These calculated values have been blurred a little, so none is exact.

The short answer is that the approximate HSE Eb for neutral defects (positive means attraction) for P_N-Cd_Ga in wurtzite gallium mononitride (remark: Cd_Ga–P_N can rearrange into a lower defect) is 0.23 eV.
Next is Be_C-Be_C in diamond (carbon), where approximate HSE puts the Eb for neutral defects (positive means attraction) at 3.4 eV.
With approximate HSE, the Eb for neutral defects (positive means attraction) for V_Sn-In_Sn in tetragonal tin(II) oxide is about 0.5 eV.
If approximate HSE is used for O_N-Fe_Ga in wurtzite gallium mononitride (P6_3mc, hexagonal), the resulting Eb for neutral defects (positive means attraction) is 1.10 eV.
The Eb for neutral defects (positive means attraction) that approximate HSE assigns to Hf_In-Ge_In in bixbyite diindium trioxide is -0.69 eV.
